formula	symmetry	system	method	surface energy γ [J/m^2]
MgVSiO4(0 0 1) surface	Pnma	-	ML-r2SCAN+U+rVV10	1.67
BaTa2O6	P321	(21-30) surface	ML-DFT-r2SCAN	0.98
Al15Ni2Au(11-20) surface	P-62m	-	ML-DFT-r2SCAN	1.01
Zr4ZnGa(3 3 2) surface	P4/mcc	-	ML-DFT-r2SCAN	1.83